Predictions of a model fitted to DFT for possibly hypothetical materials (not first-principles results).

At the ML-HSE06 + SOC level, InP/CdSSe (Se content 56.25%) grown on In0.8125Al0.1875As(001) (remark: this method failed a lab check) shows a valence band offset ΔEv (positive if lower in CdS0.4375Se0.5625) of 0.60 eV.

At the ML-HSE06 + SOC level, Cd0.375Mg0.625S0.1875Te0.8125/Cd0.5625Mg0.4375Se0.3125Te0.6875 grown on CdTe(110) (remark: this method failed a lab check) shows a valence band offset ΔEv (positive if lower in Cd0.5625Mg0.4375Se0.3125Te0.6875) of -0.05 eV.

At the ML-HSE06 + SOC level, InGaAs (In content 25%)/In0.1875Al0.1875Ga0.625As grown on AlAs0.6875Sb0.3125(110) (remark: this method failed a lab check) shows a valence band offset ΔEv (positive if lower in In0.1875Al0.1875Ga0.625As) of 0.10 eV.

At the ML-HSE06 + SOC level, Ge/ZnS0.375Se0.3125Te0.3125 grown on In0.375Ga0.625As(001) (remark: this method failed a lab check) shows a valence band offset ΔEv (positive if lower in ZnS0.375Se0.3125Te0.3125) of 1.13 eV.

At the ML-HSE06 + SOC level, ZnCdSe (Zn content 18.75%)/InAlAs (In content 50%) grown on InP(001) (remark: this method failed a lab check) shows a valence band offset ΔEv (positive if lower in In0.5Al0.5As) of -0.53 eV.

According to ML-HSE06 + SOC, GaAsP (P content 31.25%)/InAlP (In content 31.25%) grown on GaAs0.6875P0.3125(001) (remark: this method failed a lab check) has a valence band offset ΔEv (positive if lower in In0.3125Al0.6875P) of 0.73 eV.

At the ML-HSE06 + SOC level, In0.5Ga0.5As/Al0.8125Ga0.1875Sb on Al0.4375Ga0.5625Sb(001) (remark: this method failed a lab check) shows a valence band offset ΔEv (positive if lower in Al0.8125Ga0.1875Sb) of -0.04 eV.

At the ML-HSE06 + SOC level, ZnO/AlGaN (Al content 37.5%) grown on GaN(0001) (remark: this method failed a lab check) shows a valence band offset ΔEv (positive if lower in Al0.375Ga0.625N) of 0.35 eV.